Machine-learning estimates for real and hypothetical materials (not first-principles results)

Ag2CdSiTe2S2 in Fmm2 (at 300 K) was studied in ML-r2SCAN+rVV10, where its monoisotopic lattice thermal conductivity equals 0.57 W m⁻¹ K⁻¹.
Within ML-r2SCAN+rVV10, Mg2CdZn2Se5 in Imm2 (at 300 K) is found to have a monoisotopic lattice thermal conductivity of 6.9 W m⁻¹ K⁻¹.
La3NiInS7 in I4/mcm was studied in ML-r2SCAN meta-GGA, where its isotopically pure average lattice thermal conductivity at 300 K (r2SCAN, BTE) equals 1.26 W m⁻¹ K⁻¹.
Ag2CdGeS4 in P4mm was studied in ML-r2SCAN meta-GGA, where its isotopically pure average lattice thermal conductivity at 300 K (r2SCAN, BTE) equals 0.57 W m⁻¹ K⁻¹.
Within ML-r2SCAN+U, NiIn2O5 in C2/m (at 300 K) is found to have a monoisotopic lattice thermal conductivity of 8.5 W m⁻¹ K⁻¹.
Cs3GaAs2 in P2_1/c (temperature: 300) was studied in ML-r2SCAN+rVV10, where its isotopically pure average lattice thermal conductivity at 300 K (r2SCAN, BTE) equals 0.300 W m⁻¹ K⁻¹.
Sr3Ca2Mg20O25 in C2/c was studied in ML-r2SCAN+rVV10, where its isotopically pure average lattice thermal conductivity at 300 K (r2SCAN, BTE) equals 6.4 W m⁻¹ K⁻¹.
Within ML-r2SCAN+rVV10, KDyS2 in R-3m (at 300 K) is found to have a monoisotopic lattice thermal conductivity of 5.3 W m⁻¹ K⁻¹.